Estimates for ideal, clean interfaces

surrogate r²SCAN+rVV10 run on PdCoO2(01-12) [R-3m] on an InGaO3(11-20) [P63/mmc] substrate (remark: this method failed a lab check: work of separation) finished: work per unit area to separate the interface into two free surfaces = 1.3 J m⁻²
surrogate r²SCAN+rVV10 run on P63/mmc Lu(0001) on I4/mmm NbGa3(112) finished: work per unit area to separate the interface into two free surfaces = 3.1 J m⁻²